Calculated results with some random noise added

V_{W} in 2H-tungsten diselenide was studied in approximate HSE06, where its transition level above valence band (-1/-2) equals 1.46 eV.
Within approximate HSE06, a vacancy of Si next to interstitial H in beta-Si3N4 (space group P63/m) (remark: the host may rearrange around v_Si–H_i(0); the host may rearrange around v_Si–H_i(-1)) is found to have a transition level above valence band (0/-1) of 1.43 eV.
Within approximate HSE06, the (H_{i}–Ta_{Hf}) defect complex in orthorhombic hafnia (HfO2) (space group Pca21, no. 29) is found to have a transition level above valence band (-2/-3) of 5.16 eV.
Within approximate HSE06, Al on B's site next to C on B's site in h-BN (space group P63/mmc) is found to have a transition level above valence band (+1/0) of 4.33 eV.
Within approximate HSE06, the (N_{O}–Hf_{Si}) defect complex in α-quartz silica (space group P3221, no. 154) is found to have a transition level above valence band (+1/0) of 1.54 eV.
Within approximate HSE06, Be on C's site next to N on C's site in C (space group Fd-3m) is found to have a transition level above valence band (+1/0) of 0.23 eV.
Within approximate HSE06, the (F_{O}–F_{O}) defect complex in monoclinic zirconium dioxide is found to have a transition level above valence band (+1/0) of 4.53 eV.
The (V_{Ga}–Zn_{Ga}) defect complex in cubic gallium arsenide was studied in approximate HSE06 (remark: Zn_Ga–v_Ga can rearrange into a lower defect), where its transition level above valence band (-3/-4) equals 0.82 eV.
The (S_{Si}–P_{Si}) defect complex in c-silicon was studied in approximate HSE06, where its transition level above valence band (+1/0) equals 1.08 eV.
Within approximate HSE06, a defect pair of an interstitial F atom and vanadium on the Si site in 4H-silicon carbide is found to have a transition level above valence band (0/-1) of 0.86 eV.
Within approximate HSE06, N_{O} in monoclinic HZO (HfZrO4) (space group Pc, no. 7) (an ordered alloy) is found to have a transition level above valence band (+1/-1) of 2.33 eV.
The (V_{W}–V_{S}) defect complex in 2H-tungsten disulfide was studied in approximate HSE06 (remark: a lower state of v_S–v_W(-1) may be missing), where its transition level above valence band (0/-1) equals 0.51 eV.
Within approximate HSE06, a vacancy of O next to a vacancy of Sn in rutile SnO2 (space group P42/mnm) (remark: the host may rearrange around v_O–v_Sn(+1); v_O–v_Sn can rearrange into a lower defect) is found to have a transition level above valence band (+1/-1) of 1.31 eV.
Within approximate HSE06, C on O's site next to interstitial H in α-Al2O3 (space group R-3c) (remark: C_O–H_i(+5) may not be converged; the host may rearrange around C_O–H_i(+5)) is found to have a transition level above valence band (+5/+3) of 1.5 eV.
Within approximate HSE06, the (Sr_{La}–N_{O}) defect complex in rhombohedral perovskite LAO is found to have a transition level above valence band (-1/-2) of 2.4 eV.
The (Mg_{Al}–Ca_{Al}) defect complex in wurtzite aluminum nitride was studied in approximate HSE06, where its transition level above valence band (+1/0) equals 0.12 eV.
Within approximate HSE06, the (O_{P}–N_{P}) defect complex in zincblende indium phosphide (space group F-43m, no. 216) is found to have a transition level above valence band (+1/0) of 1.09 eV.
The (V_{Ga}–Ge_{Ga}) defect complex in beta-gallium(III) oxide (space group C2/m, no. 12) was studied in approximate HSE06 (remark: the host may rearrange around Ge_Ga–v_Ga(+1)), where its transition level above valence band (+1/0) equals 0.33 eV.
Within approximate HSE06, La on Ca's site next to Na on Ca's site in CaF2 (space group Fm-3m) is found to have a transition level above valence band (+1/0) of 0.28 eV.
Within approximate HSE06, the (N_{O}–Hf_{Y}) defect complex in cubic yttria is found to have a transition level above valence band (+3/+1) of 1.25 eV.
C_{O} in hexagonal lanthana (space group P-3m1, no. 164) was studied in approximate HSE06 (remark: the host may rearrange around C_O(+4); the host may rearrange around C_O(+2)), where its transition level above valence band (+4/+2) equals 2.14 eV.
Li_{Ga} in wurtzite gallium nitride (space group P63mc, no. 186) was studied in approximate HSE06, where its transition level above valence band (+1/0) equals -0.25 eV.
The (F_{i}–Sn_{Ge}) defect complex in zincblende SiGe (space group F-43m, no. 216) (an ordered alloy) was studied in approximate HSE06, where its transition level above valence band (+1/-1) equals 0.5 eV.
The (Cl_{O}–Cl_{O}) defect complex in cuprite (copper(I) oxide) was studied in approximate HSE06, where its transition level above valence band (0/-1) equals 1.1 eV.